Machine-learning estimates for possibly hypothetical materials (not calculations).

With ML-r2SCAN+rVV10, we obtain for AuZn(110) grown on Y4C5(110) (remark: this method failed a lab check) a work of separation (WoS) of 1.98 J/m².
With ML-r2SCAN+rVV10, we obtain for Fm-3m TbAs(100) on I-42m Zr3GeO8(001) (remark: this method failed a lab check) a work of separation (WoS) of 1.18 J/m².
With ML-r2SCAN+rVV10, we obtain for TiW(100) [bcc (100)] grown on NbSe2(0001) (remark: this method failed a lab check) a work of separation (WoS) of 2.68 J/m².
With ML-r2SCAN+rVV10, we obtain for BaO2(001) grown on La3TaO7(001) (remark: this method failed a lab check) a work of separation (WoS) of 0.94 J/m².
With ML-r2SCAN+rVV10, we obtain for Pa-3 ZnSe2(100) on R-3m Bi3Se4(0001) (remark: this method failed a lab check) a work of separation (WoS) of 0.36 J/m².
Calculations on hexagonal MoTe2(0001) grown on Mo3Al2C(100) with ML-r2SCAN+rVV10 (remark: this method failed a lab check) yield a work of separation (WoS) of 1.25 J/m².
With ML-r2SCAN+rVV10, we obtain for Fm-3m PaN(100) on Pm-3m TbHg(110) (remark: this method failed a lab check) a work of separation (WoS) of 2.09 J/m².
Calculations on Ba3As2O8(0001) grown on KBr(100) with ML-r2SCAN+rVV10 (remark: this method failed a lab check) yield a work of separation (WoS) of 0.31 J/m².
With ML-r2SCAN+rVV10, we obtain for Imm2 Cu2SnTe3(010) on Fd-3m Si(111) (remark: this method failed a lab check) a work of separation (WoS) of 1.58 J/m².
With ML-r2SCAN+rVV10, we obtain for AgBr(110) grown on Bi2Se3O10(11-1) (remark: this method failed a lab check) a work of separation (WoS) of 0.37 J/m².
With ML-r2SCAN+rVV10, we obtain for Sr3V2O8(0001) grown on MoP2(021) (remark: this method failed a lab check) a work of separation (WoS) of 0.47 J/m².
With ML-r2SCAN+rVV10, we obtain for NbO2(100) grown on Cu2O(111) (remark: this method failed a lab check) a work of separation (WoS) of 1.32 J/m².
Calculations on trigonal La2O3(0001) grown on Zn(0001) with ML-r2SCAN+rVV10 (remark: this method failed a lab check) yield a work of separation (WoS) of 0.79 J/m².
Calculations on Pm-3n V3Sb(100) on Pmc21 InGaN2(010) [wurtzite (10-10)] with ML-r2SCAN+rVV10 (remark: this method failed a lab check) yield a work of separation (WoS) of 3.24 J/m².
With ML-r2SCAN+rVV10, we obtain for Cmce Ba2PdF6(100) on P-4m2 CdZnTe2(001) [zincblende (100)] (remark: this method failed a lab check) a work of separation (WoS) of 0.58 J/m².
Calculations on TaSb2(001) grown on MoSe2(0001) with ML-r2SCAN+rVV10 (remark: this method failed a lab check) yield a work of separation (WoS) of 1.02 J/m².
Calculations on Mg2Ge(110) grown on tetragonal BaTiO3(100) with ML-r2SCAN+rVV10 (remark: this method failed a lab check) yield a work of separation (WoS) of 1.40 J/m².
Calculations on F-43m TiNiSn(110) on Fd-3m C(110) with ML-r2SCAN+rVV10 (remark: this method failed a lab check) yield a work of separation (WoS) of 4.40 J/m².
With ML-r2SCAN+rVV10, we obtain for TaRu(101) grown on Nb3Si(100) (remark: this method failed a lab check) a work of separation (WoS) of 4.44 J/m².
With ML-r2SCAN+rVV10, we obtain for Cu(111) grown on Cs(111) (remark: this method failed a lab check) a work of separation (WoS) of 1.02 J/m².
Calculations on Os(10-10) grown on MoC(11-20), fit 3 with ML-r2SCAN+rVV10 (remark: this method failed a lab check) yield a work of separation (WoS) of 5.59 J/m².
Calculations on P63/mmc Mg(10-10) on P43212 ZnP2(001) with ML-r2SCAN+rVV10 (remark: this method failed a lab check) yield a work of separation (WoS) of 0.98 J/m².
Calculations on Cmcm Nb2B3(010) on Fm-3m CaSe(100) with ML-r2SCAN+rVV10 (remark: this method failed a lab check) yield a work of separation (WoS) of 1.26 J/m².
With ML-r2SCAN+rVV10, we obtain for YGe3(010) grown on Ni3Ge(111) (remark: this method failed a lab check) a work of separation (WoS) of 3.34 J/m².